Learned estimates of DFT results for possibly hypothetical materials:

crystal, theory, Wad (unrelaxed) [J/m^2]
HfN (100)/single-layer h-BN contact, ML-r2SCAN+rVV10, 0.54
Pt (110)/single-layer antimonene contact, ML-r2SCAN+rVV10, 3.27
Ta2Se/single-layer ZrS3 contact, ML-r2SCAN+rVV10, 0.35
Nb2CS2/single-layer PbI2 contact, ML-r2SCAN+rVV10, 0.21
Ni (111)/single-layer WSe2 contact, ML-r2SCAN+rVV10, 1.07
Au (100)/single-layer BiOCl contact, ML-r2SCAN+rVV10, 0.40
monolayer antimonene on Pd(111), ML-r2SCAN+rVV10, 2.09
monolayer MoSSe (S side down) on HfSiS, ML-r2SCAN+rVV10, 0.30
Rh (111)/single-layer α-In2Se3 (octahedral In down) contact, ML-r2SCAN+rVV10, 1.82
Ir (111)/single-layer Bi2Se3 contact, ML-r2SCAN+rVV10, 1.30
Al (111)/single-layer WSSe (Se side down) contact, ML-r2SCAN+rVV10, 0.38
AuAl2 (111)/single-layer PtS2 contact, ML-r2SCAN+rVV10, 1.14